crystal & space group & method & resistivity ρ at 300 K [μΩ·cm] \\
\hline
ScNi$_{2}$Ge & Pmma & ML-r²SCAN & 29.4 \\
MgInAu$_{6}$ & Pm$\bar{3}$m & ML-r²SCAN & 9.0 \\
Ti$_{7}$Zn$_{5}$Ga$_{15}$Co$_{5}$ & Ama2 & ML-r²SCAN & 86 \\
CaZrSb & P4/nmm & ML-r²SCAN & 30.7 \\
NiAlGe2 & Pnma & ML-r²SCAN & 22.0 \\
CsBa3NaAl2 & P2 & ML-r²SCAN & 142 \\
La$_{3}$ScCr$_{6}$SnN$_{8}$ & P1 & ML-r²SCAN & 135 \\
In$_{6}$Cu$_{7}$Ga$_{16}$ & Fm$\bar{3}$m & ML-r²SCAN & 26.4 \\
Y4RhSe2S & Imm2 & ML-r²SCAN & 77 \\
Nb$_{5}$VRu$_{6}$ & Immm & ML-GGA-PBEsol & 63 \\
AlGa$_{2}$Ni$_{3}$Sn$_{3}$Pt$_{9}$ & C222 & ML-r²SCAN & 20.8 \\
GeB & R$\bar{3}$m & ML-r²SCAN & 15.2 \\
TaMn$_{4}$ZnN$_{4}$ & P6$_{3}$/mmc & ML-r²SCAN & 93 \\
Ba$_{4}$ZnGa & P4/mmm & ML-r²SCAN & 71 \\
SnVSi2 & R-3m & ML-GGA-PBEsol & 18.2 \\
AuSnIrS3 & Cmcm & ML-r²SCAN & 110 \\
Ba3BiSe & Pm-3m & ML-PBEsol+SOC & 64 \\
Pt$_{2}$Au$_{3}$ & P6$_{3}$/mmc & ML-PBEsol+SOC & 7.3 \\
La$_{2}$Rh$_{2}$In & P4/mbm & ML-r²SCAN & 115 \\
Cu3Sn2Bi4Pt8 & P1 & ML-r²SCAN & 31.0 \\
CrGeSe2 & R-3m & ML-r²SCAN & 57 \\
LiNiSn3 & C2/c & ML-r²SCAN & 26.6 \\
Ce$_{4}$Mn$_{3}$CrCo$_{12}$Ni$_{4}$ & C2/m & ML-GGA-PBEsol & 83 \\
La$_{7}$YNiAu$_{7}$ & P$\bar{6}$m2 & ML-r²SCAN & 83 \\
Ce2Ti5Ga3Si4Ru6 & R-3m & ML-r²SCAN & 115 \\
La$_{7}$Zn$_{7}$Ag$_{2}$Pd$_{11}$Pt$_{3}$ & Amm2 & ML-GGA-PBEsol & 44.2 \\
MnRhB & P$\bar{6}$2m & ML-r²SCAN & 46.1 \\
Ca2Tm5S8 & I4/mmm & ML-GGA-PBEsol & 19.5 \\
Al$_{8}$Sc$_{4}$B & Fd$\bar{3}$m & ML-r²SCAN & 40.4 \\
Ga$_{2}$Ge$_{7}$ & P$\bar{4}$3m & ML-PBEsol+SOC & 36.1 \\
YThCo$_{10}$ & P6/mmm & ML-GGA-PBEsol & 37.2 \\
ScMg$_{2}$ & Fd$\bar{3}$m & ML-r²SCAN & 19.9 \\